Surrogate-model predictions

Compound; System; Method; Remark; Result
orthorhombic Si2N2O; I_N substitution paired with a missing Si atom; surrogate HSE06; shallow levels aren't counted; ε(+1/0) referenced to the valence band edge 2.75 eV
diamond cubic Si; substitutional B on the Si site next to Ag at a site normally held by Si; ML-HSE06; shallow levels aren't counted; transition level above valence band (+1/0) 0.08 eV
wurtzite ZnO; substitutional K on the Zn sublattice next to a Mn atom occupying a Zn site; ML-estimated HSE06; shallow levels aren't counted; 0/-1 thermodynamic level (from VBM) 1.63 eV
monoclinic HfO2; nearest-neighbor pair of a H_i interstitial and As in place of one O atom; ML-predicted HSE06; shallow levels aren't counted; +8/+6 level, VBM-referenced 0.63 eV
β-Si3N4; Sr on the Si site beside La replacing a Si atom; ML-estimated HSE06; shallow levels aren't counted; transition level above valence band (-1/-2) 2.36 eV
3C-SiC; nearest-neighbour configuration of Cl on the C sublattice and a single Li interstitial; ML-estimated HSE06; shallow levels aren't counted; thermodynamic +2/0 level above the valence band 2.05 eV
monoclinic ZrO2; vacancy of Zr next to interstitial Be; surrogate HSE06; shallow levels aren't counted; thermodynamic charge transition level (+1/0) from the valence band 1.34 eV
rutile TiO2; nearest-neighbor pair of a Ca atom occupying a Ti site and As substituting for O; ML-predicted HSE06; shallow levels aren't counted; E(+5/+3) − E_VBM 1.18 eV